Machine-learning estimates, not calculations

Within estimated r2SCAN+rVV10, MoSi2(001) (I4/mmm) on BaS3(001) (P-421m) (remark: this method failed a lab check: work of separation) is found to have a work of separation W_sep of 1.32 J/m^2.
Within estimated r2SCAN+rVV10, SrMg(100) (Pm-3m) on ZrOS(100) (P213) (remark: this method failed a lab check: work of separation) is found to have a work of separation W_sep of 2.06 J/m^2.
GaP(100) (F-43m) on MoO3(100) (Pnma) was studied in estimated r2SCAN+rVV10, where its work of separation W_sep equals 0.87 J/m^2.
WSi2(001) (I4/mmm) on CuS(0001) (P63/mmc) was studied in estimated r2SCAN+rVV10, where its work of separation W_sep equals 2.19 J/m^2.
the Ni(111)/SrMoO3(110) interface was studied in estimated r2SCAN+rVV10 (remark: this method has passed no lab check, and failed one on pairs that react), where its work of separation W_sep equals 2.07 J/m^2.
Cu3Ge(001) (Pmmn) on Y3Ge4(001) (Cmcm) was studied in estimated r2SCAN+rVV10, where its work of separation W_sep equals 2.13 J/m^2.
Within estimated r2SCAN+rVV10, LaPt2(110) (Fd-3m) on HgCdTe2(112) (P-4m2) [zincblende (110)] (remark: this method failed a lab check: work of separation) is found to have a work of separation W_sep of 1.65 J/m^2.
P63/mmc Ru(10-11) on Pm-3m NdHg(111) was studied in estimated r2SCAN+rVV10, where its work of separation W_sep equals 3.47 J/m^2.